Surrogate-model predictions

Q: What does ML-r2SCAN+rVV10 give for a LaRu2 (110) (Fd-3m)/Co2AlSi2 (11-20) (P-3m1) stack?
A: The work of separation is 3.61 J/m^2.

Q: What does ML-r2SCAN+rVV10 give for I-42m Ag2BaGeS4(001) on Fddd InOF(011)?
A: The work of separation is 0.92 J/m^2.

Q: What does ML-r2SCAN+rVV10 give for Ag (111) on top of YSi (111) (CrB structure) (remark: this method has passed no lab check, and failed one on pairs that react)?
A: The work of separation is 1.73 J/m^2.

Task: estimate the ML-r2SCAN+rVV10 result for a TiB (101) (Pnma)/Ba2ZrO4 (001) (I4/mmm) stack (remark: this method failed a lab check: work of separation).
Answer: work of separation 1.52 J/m^2

Task: estimate the ML-r2SCAN+rVV10 result for a CuAl2 (101) (I4/mcm)/Tm (0001) (P63/mmc) stack.
Answer: work of separation 3.02 J/m^2

Task: estimate the ML-r2SCAN+rVV10 result for a ThCl4 (001) (I41/amd)/Ba2SnO4 (001) (I4/mmm) stack.
Answer: work of separation 0.76 J/m^2

Task: estimate the ML-r2SCAN+rVV10 result for a TiSi2 (010) (Fddd)/ZnTe (110) (F-43m) stack (remark: this method failed a lab check: work of separation).
Answer: work of separation 1.03 J/m^2

Q: What does ML-r2SCAN+rVV10 give for a Bi4Te3 (10-14) (R-3m)/CsS (010) (Immm) stack?
A: The work of separation is 0.37 J/m^2.

Task: estimate the ML-r2SCAN+rVV10 result for Fm-3m VN(100) on I4/mmm In(001).
Answer: work of separation 0.86 J/m^2

Q: What does ML-r2SCAN+rVV10 give for an AgCuS (010) (Cmcm)/LaYO3 (100) (Pnma) stack?
A: The work of separation is 0.77 J/m^2.

Task: estimate the ML-r2SCAN+rVV10 result for a CuAl (10-1) (C2/m)/Ar (100) (Fm-3m) stack (remark: this method failed a lab check: work of separation).
Answer: work of separation 0.18 J/m^2

Q: What does ML-r2SCAN+rVV10 give for C2/c GdNbO4(110) on Pnma YFeO3(110)?
A: The work of separation is 1.52 J/m^2.

Q: What does ML-r2SCAN+rVV10 give for an YPd3 (111) (Pm-3m)/Mg3NF3 (100) (Pm-3m) stack (remark: this method failed a lab check: work of separation)?
A: The work of separation is 1.25 J/m^2.

Q: What does ML-r2SCAN+rVV10 give for a HfO2 (011) (Pbca)/Si2N2O (100) (Cmc21) stack?
A: The work of separation is 3.06 J/m^2.

Q: What does ML-r2SCAN+rVV10 give for an Au (111) (Fm-3m)/SbI3 (01-12) (R-3) stack (remark: this method failed a lab check: work of separation)?
A: The work of separation is 0.56 J/m^2.

Task: estimate the ML-r2SCAN+rVV10 result for a Ti3AlC2 (0001) (P63/mmc)/LaZn (110) (Pm-3m) stack.
Answer: work of separation 2.76 J/m^2

Q: What does ML-r2SCAN+rVV10 give for an IrSi (010) (Pnma)/SrSn (010) (Cmcm) stack?
A: The work of separation is 1.62 J/m^2.

Task: estimate the ML-r2SCAN+rVV10 result for a PrHg (110) (Pm-3m)/NdGaO3 (110) (Pnma) stack (remark: this method failed a lab check: work of separation).
Answer: work of separation 1.76 J/m^2

Q: What does ML-r2SCAN+rVV10 give for a Pd (111) (Fm-3m)/Y2Ti2O7 (110) (Fd-3m) stack (remark: this method failed a lab check: work of separation)?
A: The work of separation is 0.98 J/m^2.

Task: estimate the ML-r2SCAN+rVV10 result for R-3m NaYS2(10-11) on F-43m GaP(110).
Answer: work of separation 0.62 J/m^2

Q: What does ML-r2SCAN+rVV10 give for a Cu3Au (111) (Pm-3m)/CuSe2 (010) (Pnnm) stack?
A: The work of separation is 1.22 J/m^2.

Task: estimate the ML-r2SCAN+rVV10 result for a Th3Sb4 (110) (I-43d)/Rb3AuO (110) (Pm-3m) stack.
Answer: work of separation 1.08 J/m^2

Task: estimate the ML-r2SCAN+rVV10 result for a MoO2 (010) (P21/c)/AuSn (0001) (P63/mmc) stack.
Answer: work of separation 0.75 J/m^2

Q: What does ML-r2SCAN+rVV10 give for Pm-3m NbIr3(111) on P4/mmm NbRu(110)?
A: The work of separation is 5.34 J/m^2.